Machine-learning estimates for possibly hypothetical materials

ML-r²SCAN with HSE06 band edges run on YNi contact to F-terminated diamond(001) (remark: this method failed a lab check) finished: barrier height ΦBn = 0.41 eV
ML-r²SCAN+rVV10 with HSE06 band edges run on Fm-3m CaSe(100) on C2/c ZrMo2O8(001) finished: Ev(CaSe) - Ev(ZrMo2O8) = 3.45 eV
ML-r²SCAN+rVV10 with HSE06 band edges run on monoclinic ScRb3Te3 [C2/m], H interstitial defect, in the growth that favours it most (remark: further charges may be stable) finished: E_form (EF at midgap) = 1.51 eV
ML-r2SCAN run on tetragonal PdBaBN [P4/nmm], (100) face finished: work function φ = 2.61 eV
ML-r2SCAN run on monoclinic Zr4CPSe2 [P2_1] finished: bulk modulus = 135 GPa
ML-r2SCAN run on NdLuF6 [I213] (remark: 4f levels left out) finished: predicted band gap = 7.65 eV
ML-r²SCAN+rVV10 run on Si–As–Te–Se glass (13 at.% Si, 30 at.% As, 26 at.% Te and 31 at.% Se) (remark: a learned potential made the glass) finished: density = 4.42 g/cm3
ML-r²SCAN, from the Fermi surface run on rhombohedral Sn3ZnTb4 [R-3m] finished: mean plasma frequency = 2.77 eV
ML-r2SCAN run on trigonal ZrMn2Sr3O9 [P-3m1], neutral vacancy on the O sublattice, O-rich finished: E_f = 3.18 eV
ML-GW (G₀W₀@r²SCAN) run on cubic antiperovskite BiSr3N finished: predicted band gap = 1.05 eV
ML-r2SCAN run on orthorhombic PdHgSeO6 [I2_12_12_1] finished: static dielectric constant = 13.1
ML-r²SCAN with HSE06 band edges run on orthorhombic Cu6BaGe2S8 [Pbcm], Ho-for-Ba substitution, in the growth that favours it most (remark: further charges may be stable) finished: E_form (EF at midgap) = 1.67 eV
ML-r2SCAN run on trigonal Hg2Ta3Y2C4 [P-3m1], (0001) face finished: work function φ = 4.25 eV
ML-r²SCAN+U run on triclinic SrB2O4 [P-1], at 300 K finished: isotopically pure κph = 5.9 W/(m K)
ML-r²SCAN with HSE06's shift run on amorphous Ge31Se31Sb8S30 (remark: a learned potential made the glass; this method failed a lab check) finished: predicted Tauc optical gap = 1.61 eV
ML-r2SCAN run on Tc3Os/ZrO2 stack (remark: a learned potential made the glass; this method failed a lab check) finished: effective work function of the metal on the dielectric = 4.29 eV
ML-r²SCAN+U run on monoclinic FeGeF7 [P2_1/c] (remark: without LO-TO splitting) finished: ω_max(Γ) = 722 cm⁻¹
ML-r²SCAN with HSE06 band edges run on GdB6 contact to Si(001), with interfacial O (remark: this method failed a lab check; 4f levels left out) finished: barrier height ΦBn = 0.39 eV
ML-r²SCAN with HSE06's shift run on amorphous Si65Ca35 oxide (remark: a learned potential made the glass; this method failed a lab check) finished: predicted Tauc optical gap = 6.53 eV
ML-r²SCAN+rVV10 run on SrSm2Te4 [P2/m], (110) surface finished: surface formation energy = 0.56 J m⁻²
ML-r²SCAN+rVV10 run on triclinic Cd3Nb(H2PS3)8·4H2O [P1] finished: bulk modulus = 15.5 GPa
ML-r2SCAN run on Zr5O2N [C2/c], (11-1) surface finished: hydrogen adsorption energy calculated with the r²SCAN functional = -1.23 eV
ML-r2SCAN run on Pb2CuUS5 [Cmc21] finished: ΔHf = -0.95 eV per atom
ML-r²SCAN+rVV10 run on bilayer NaReO2F4 (remark: this method failed a lab check) finished: reversible work of separation per unit interface area = 0.296 J m⁻²